- Rb3Sc8S12 (C2/m): ML-r2SCAN+rVV10 inverse volume compressibility 56 GPa
- orthorhombic ZnP$_{3}$ (#59): ML-r²SCAN real permittivity ε′ at 633 nm 11
- tetragonal SrBeAsF (#129): ML-r2SCAN+SOC spin-splitting coefficient α$_{VB}$ 0.000 eV Å
- orthorhombic TaBeInPtO$_{7}$ (#42): ML-r²SCAN spin-orbit-corrected cohesive energy E$_{coh}$ 5.6 eV/atom
- SrMgSbCl (R-3m): ML-r2SCAN+rVV10 density-of-states mass m$_{d}$* for holes 2.5 mₑ
- tetragonal Cu$_{2}$BrInSe$_{4}$ (#82): ML-r²SCAN phonon free energy F$_{ph}$(50 K) 23 meV atom⁻¹
- orthorhombic Cu$_{2}$Cr$_{3}$NbS$_{8}$ (#53): ML-r²SCAN density of electronic states at ε$_{F}$ 0.17 per eV per atom
- Sc2Fe2In2O9 (P21): ML-r2SCAN+U saturation magnetisation μ_0M_s 0.00 T
- Ni13Ga5 (C2/m): ML-r²SCAN saturation magnetisation μ_0M_s 0.14 T
- monoclinic Ag$_{2}$Zn$_{2}$TeO$_{6}$ (#12): ML-r²SCAN predicted smallest direct band-gap energy E$_{g}$,dir 1.3 eV
- orthorhombic CaCu$_{3}$Se$_{4}$ (#65): ML-HSE06 predicted electronic band gap E$_{g}$ with SOC included 0.0 eV
- tetragonal Mg$_{2}$ZrGa$_{9}$ (#81): ML-r²SCAN second-order elastic constant C$_{13}$ 54 GPa
- tetragonal K$_{2}$CdIn$_{7}$ (#115): ML-r²SCAN volume per atom 30 Å3/atom
- monoclinic BiCoO(PO$_{4}$) (#14): ML-r2SCAN+U shifted to the HSE06 gap predicted onset–gap separation (E$_{onset}$ − E$_{gap}$) 0.10 eV
- tetragonal LiAg$_{7}$Zn$_{16}$Ga$_{8}$S$_{32}$ (#121): ML-HSEsol volume per atom 20 Å3/atom
- orthorhombic Ti$_{2}$Nb$_{4}$Zn$_{6}$Ga$_{3}$Ge$_{18}$ (#63): ML-r²SCAN second-order elastic constant C$_{66}$ 82 GPa